Machine-learning estimates, not calculations

- monoclinic HfO2 (space group P21/c), Se on O's site next to Y on Hf's site: surrogate HSE06 Eb for Fermi level at the host's own trapped hole's level (isolated defects minus complex) 1.41 eV
- 4H-silicon carbide, F-F pair (F_{C}–F_{C}): estimated HSE06 Eb for n-type limit, EF = Ec (isolated defects minus complex) 2.15 eV
- diamond cubic silicon (space group #227), Bi-F pair (Bi_{Si}–F_{Si}): ML-HSE06 Eb for Bi_{Si}[1+] + F_{Si}[0] ⇌ (Bi_{Si}-F_{Si})[1+] (isolated defects minus complex) 1.41 eV